These calculated values have been blurred a little, so none is exact

With approximate HSE06, we obtain for a complex of Hf-site Mg and Hf-site Y in hafnium oxide (HfO<sub>2</sub>) in Pca2<sub>1</sub> (remark: the host may rearrange around Mg_Hf(0)) a binding energy E<sub>b</sub> (positive = bound) for neutral pair from neutral constituents of 0.84 eV.

Calculations on O migration by the interstitial mechanism in SiC in P63mc (4H, charge 0) with approximate r2SCAN yield a migration barrier in the (0 0 1) plane of 2.86 eV.

Calculations on Pt<sub>i</sub> migration in alumina (Al<sub>2</sub>O<sub>3</sub>) in C2/m (θ-phase, charge state +2) with approximate r2SCAN yield an E<sub>m</sub> along [0 1 0] of 1.19 eV.